formula	symmetry	case	method	remark	result
monoclinic O7PbTi3	P21/m, No. 11	Fe incorporated on the Ti sublattice (FeTi)	ML-HSE	further charges may be stable	acceptor level (0/−1) above E_v 0.47 eV
amorphous La–C–N (3 at.% La, 89 at.% C and 8 at.% N, ρ = 3.354 g/cm³)	-	-	ML-r²SCAN+rVV10	a learned potential made the glass	formation energy 0.50 eV/atom
orthorhombic O5PaSb	Pbcm, No. 57	(001) surface	ML-r²SCAN	-	surface energy 1.14 J/m2
amorphous Ga–Ge–Te–Se (30 at.% Ga, 6 at.% Ge, 37 at.% Te and 27 at.% Se)	-	-	ML-r²SCAN+rVV10	a learned potential made the glass	formation energy -0.32 eV/atom